Estimates, from a fitted model

Columns: ML-estimated average volume per atom [Å³]; ML-estimated formation enthalpy [eV/atom]
Cs4HfO4: 25.4, -2.30
NdCr2IO9: 14.85, -1.96
CrO2Cl2: 21.4, -1.20
K4MnAl2NiF16: 13.87, -3.21
Na2HfB2H12: 9.72, -0.29
ScFe3(BO3)4: 9.56, -2.44
SrGa2NiO5 (Immm): 12.05, -2.23
Sr2O3Cl2: 18.97, -2.09
Na2.85K0.15AsS3: 23.3, -1.00
K2Eu3BeAs3O14: 14.41, -2.54
Ni0.4Mg0.6O: 9.25, -2.36
Ca2Ba2MnAs2O2: 22.7, -1.99
Cs5NdCu2N12O24: 15.17, -0.83
Ag5As1.4O0.6 (Ibam): 17.52, -0.04
La3O5: 16.46, -3.70
V8Er3: 17.79, 0.03
HgHOCl: 16.33, -0.76
Er0.62Bi0.38SBr: 27.4, -1.56
Ba3YbPr2S9 (P63/mmc): 26.7, -2.24
Ba2Li2PSe5: 26.0, -1.48
AgC2H4N3O2: 10.47, -0.34
CsTi2Sb3: 30.1, -0.57
Ni2As2Pr (P4/nmm): 16.40, -0.87
Ti5AgH3O3: 10.04, -1.57